Surrogate-model predictions

surrogate r²SCAN+rVV10 run on Im-3m V(100) on P63/mmc Hf(10-10) finished: work of separation per unit area = 3.96 J/m2
surrogate r²SCAN+rVV10 run on ZrH2(112)/CuS(0001) interface finished: work of separation per unit area = 2.5 J/m2